ML-BEEF-vdW, on RPBE's structures predicts that the (0 0 1) facet of monoclinic HfS3 (space group P21/m) has a BEEF-vdW oxygen adsorption energy E_ads of 2.20 eV.
ML-r²SCAN predicts that the (1 0 2) facet of tetragonal N3W2Zr3 (space group P4/nmm) has a r²SCAN ΔE_ads(S) of -3.48 eV.